These notes report only estimates from a machine-learned model of what the named methods would give, not calculations or measurements. Some random noise has been added.

The ML-predicted r2SCAN meta-GGA value of the segregation energy (energy change on moving the dopant from inside the semiconductor to its most stable interface site) for the O_i defect at the boundary between Si(110) and a film of Ta5B6 (remark: an idealized interface) is 0.0 eV.
The dopant segregation energy (best interface site relative to the semiconductor interior, negative if the interface is preferred) for one Al atom in place of a host Si atom where Mo3Ga (relaxed from COD 4003990) meets Si(110) (remark: an idealized interface), according to ML-predicted r2SCAN meta-GGA, is about -1.7 eV.
Result for Ge on the Si sublattice in the interfacial region of Mg2La/Si(111) (remark: an idealized interface), ML-predicted r2SCAN meta-GGA level, interfacial segregation energy (energy at the preferred interface site, taking the semiconductor interior as zero): -0.6 eV.
The ML-predicted r2SCAN meta-GGA data give the segregation energy (energy change on moving the dopant from inside the semiconductor to its most stable interface site) for a substitutional Be atom at the junction of Ni3Ge and Si(111) (remark: an idealized interface) as -2.0 eV.
Property: segregation energy (negative when the best interface site is more stable than a site inside the semiconductor); system: Ga occupying one Si site placed at the Nb-on-Si(100) interface (remark: an idealized interface); ML-predicted r2SCAN meta-GGA value: about -1.2 eV.
The entry for P occupying one Ge site at the plane of contact between Rh and Ge(100) (remark: an idealized interface) records the ML-predicted r2SCAN meta-GGA segregation energy (dopant energy at the best interface site minus that inside the semiconductor) as -1.8 eV.
Density functional theory with ML-predicted r2SCAN meta-GGA puts the segregation energy (energy change on moving the dopant from inside the semiconductor to its most stable interface site) for the Ga_Si substitutional defect at the junction of CuAl and Si(111) (remark: an idealized interface) at -0.8 eV.
With exchange and correlation described by ML-predicted r2SCAN meta-GGA, the energy of segregation (dopant at the optimal interface site minus dopant in the semiconductor) for the NiZn/Si(100) heterointerface hosting the Sc interstitial (remark: an idealized interface) is -2.59 eV.
Applied to substitutional B on the Si site at the buried interface of Mg0.8Al0.2O1.1-covered Si(100) (remark: an idealized interface; a learned potential made the glass), ML-predicted r2SCAN meta-GGA gives the minimum segregation energy (interface minus semiconductor interior, at the most favourable site) as about -0.6 eV.
ML-predicted r2SCAN meta-GGA puts the dopant segregation energy (best interface site relative to the semiconductor interior, negative if the interface is preferred) for the Nb3Ir/Si(111) heterointerface hosting one Te atom in place of a host Si atom (remark: an idealized interface) at -1.9 eV.
